Approximate values from a learned model for known or invented materials

Crystal & Space group & Functional & Reflectance (dip in reflectance) [%] \\
\hline
Y3C2In & P-1 & ML-r2SCAN meta-GGA & 33.8 \\
Sr7Zn18AgSn14Ge7 & Cmmm & ML-r2SCAN meta-GGA & 53.9 \\
Ta12ZnFe2Sn8Ir & P-1 & ML-r2SCAN meta-GGA & 47.7 \\
ordered LaGa0.5Al0.5 & C2/m & ML-r2SCAN meta-GGA & 53.9 \\
Pd5Pb3 & Pmma & ML-r2SCAN meta-GGA & 52.6 \\
La2Ir3Sb2 & I213 & ML-r2SCAN meta-GGA & 40.6 \\
YAgAsO & P4/nmm & ML-r2SCAN meta-GGA & 8.8 \\
In2CoGa3 & P6322 & ML-r2SCAN meta-GGA & 62.0 \\
Ag5AuNi6 & Immm & ML-r2SCAN meta-GGA & 50.3 \\
LaZnRe4Pd & P42/mnm & ML-r2SCAN meta-GGA & 53.3 \\
Ba2MnIn3Pd5 & Cmmm & ML-r2SCAN meta-GGA & 42.1 \\
Ba9Ca2Mg3In & Cmcm & ML-r2SCAN meta-GGA & 44.2 \\
Rh3Ta & Pmmn & ML-r2SCAN meta-GGA & 55.7 \\
Fe3CrNi2 & Cmmm & ML-r2SCAN meta-GGA & 57.5 \\
HfZrAu & I4mm & ML-r2SCAN meta-GGA & 51.5 \\
Ru2ZnSi & Fm-3m & ML-r2SCAN meta-GGA & 24.9 \\
Hf2PtCu2AuGa2 & P-4m2 & ML-r2SCAN meta-GGA & 40.4 \\
YLaCuSi3 & Fmmm & ML-r2SCAN meta-GGA & 42.9 \\
SiCoAuBi & F-43m & ML-r2SCAN meta-GGA & 53.5 \\
Ba4YAu5 & P4/mmm & ML-r2SCAN meta-GGA & 20.4 \\
V6BP2 & P-62m & ML-r2SCAN meta-GGA & 50.8 \\
Y4AgBPd6Au2 & I4/mcm & ML-r2SCAN meta-GGA & 42.2 \\
Ti2Al4Ag2Pt2PbO9 & R3m & ML-r2SCAN meta-GGA & 24.1 \\
Zr6In2Ga19Pd8 & Cm & ML-r2SCAN meta-GGA & 54.3 \\
Zr2VCu & P4/mmm & ML-r2SCAN meta-GGA & 45.5 \\
Sr2NiRhZn6 & Fm-3m & ML-r2SCAN meta-GGA & 34.6 \\
AuRu2Si3 & Cmcm & ML-r2SCAN meta-GGA & 39.0 \\
Ba2Ca4Ga12Pt9Au3 & P-4m2 & ML-r2SCAN meta-GGA & 46.1 \\
Mg3MnSi8Pd5 & P4/mmm & ML-r2SCAN meta-GGA & 51.3 \\
Y3MnTe2 & C2/m & ML-r2SCAN+rVV10 & 29.4 \\
YAgZn3 & P21/m & ML-r2SCAN meta-GGA & 50.6 \\
Sc3Cu2LaGe3 & P-62m & ML-r2SCAN meta-GGA & 42.2 \\